{"formula": "Ca3Al2O6", "sg": "P21", "xc": "ML-HSE06", "static dielectric constant": 11.7}
{"formula": "Si29Te60Se11 glass (at.%)", "xc": "an ML model of a learned potential", "density [g/cm³]": 4.20}
{"formula": "Pd(001)/HfSi2(111) (C49 structure)", "xc": "ML-r2SCAN+rVV10", "remark": "this method failed a lab check", "work of separation [J/m²]": 4.42}
{"formula": "Na2Se(111)/monoclinic BiVO4(110) interface", "xc": "ML-r2SCAN+rVV10", "remark": "this method failed a lab check", "work of separation [J/m²]": 0.69}
{"formula": "monolayer α-In2Se3 (tetrahedral In down) on Os(10-10)", "xc": "ML-r2SCAN+rVV10 with HSE06 band edges", "remark": "this method failed a lab check", "electron barrier [eV]": 0.22}
{"formula": "CuSe2/diamond(100) interface", "xc": "ML-r2SCAN with HSE06 band edges", "remark": "this method failed a lab check", "electron barrier [eV]": 3.93}
{"formula": "KLi4NbO5", "sg": "P-1", "xc": "ML-r²SCAN", "remark": "without LO-TO splitting", "highest zone-center phonon frequency [cm-1]": 798}
{"formula": "Ca2Mg3GaNi6", "sg": "Cmmm", "xc": "ML-r²SCAN", "formation energy [eV/atom]": -0.19}
{"formula": "amorphous Zr47Ti27Al15Si11 oxide", "xc": "ML-r2SCAN with HSE06's shift", "remark": "a learned potential made the glass; this method failed a lab check", "estimated Tauc gap [eV]": 4.41}
{"formula": "SrBiO3(010) with a HoS(100) overlayer", "xc": "ML-r2SCAN+rVV10 with HSE06 band edges", "remark": "this method failed a lab check; 4f levels left out", "electron barrier [eV]": -0.10}
{"formula": "Ta16Mn24Al7Ir", "sg": "P63/mmc", "xc": "ML-r²SCAN", "formation energy [eV/atom]": -0.21}
{"formula": "amorphous La34Hf33Fe33 oxide", "xc": "ML-r²SCAN", "remark": "a learned potential made the glass", "static dielectric constant": 20.3}